Surrogate-model predictions

Al2O3, interstitial W atom with charge +1, θ-phase
functional: estimated r2SCAN
migration energy: 0.81 eV

WSe2 (space group P63/mmc), interstitial Pt diffusion, bulk 2H, charge 0
functional: ML-predicted r2SCAN
migration enthalpy: 1.31 eV

bcc Ta, Hf(Ta) diffusing via V(Ta)
functional: ML-r2SCAN
migration barrier: 0.98 eV

Ag, Mg(Ag) diffusing via V(Ag), fcc
functional: estimated r2SCAN
migration enthalpy: 0.56 eV